Neural-network predictions for real and hypothetical materials (not calculations)

With ML-GGA-PBEsol, we obtain for hexagonal Al₂AsS (No. 194) an estimated band gap of 0.00 eV.
Calculations on Mg migration by the interstitial mechanism in MgHgSe2 (P-4m2) (charge: 2, path: the easiest) with ML-r2SCAN+rVV10 on a learned potential's paths yield a migration energy barrier of 0.67 eV.
Calculations on monoclinic Hg₃Se₂S (No. 9) with ML-r2SCAN and r2SCAN+rVV10 yield a static relative permittivity of 24.0.
Calculations on Ni₄B₃ on a Cd₂SeTe(001) substrate with ML-r²SCAN yield a γ_int of 1.36 J m⁻².
Calculations on In₀.₅₆₂₅Ga₀.₄₃₇₅As/GaAs₀.₈₇₅Sb₀.₁₂₅ grown on GaAs(001) with ML-HSE06 + SOC (remark: this method failed a lab check) yield an Ev(In₀.₅₆₂₅Ga₀.₄₃₇₅As) - Ev(GaAs₀.₈₇₅Sb₀.₁₂₅) of -0.01 eV.
With ML-r²SCAN, we obtain for monoclinic RaZrSi₂O₇ (No. 14) a G of 52 GPa.
With ML-r2SCAN with HSE06 band edges, we obtain for substitutional lithium on the strontium site in trigonal BaSrZn₂O₂Se₂ (No. 156) (in the growth that favours it most) (remark: further charges may be stable) a formation energy ΔEf with the Fermi level at the center of the bandgap of 1.25 eV.
Calculations on CdS₀.₀₆₂₅Se₀.₃₁₂₅Te₀.₆₂₅/InSb grown on CdTe(001) with ML-HSE06 + SOC (remark: this method failed a lab check) yield an Ev(CdS₀.₀₆₂₅Se₀.₃₁₂₅Te₀.₆₂₅) - Ev(InSb) of -0.79 eV.